Rough figures, taken from calculations and perturbed at random

We ran approximate DFT-HSE06 on a nearest-neighbor C_{O}–Ge_{Al} pair in α-alumina and found that its transition level above valence band (0/-1) is 3.97 eV.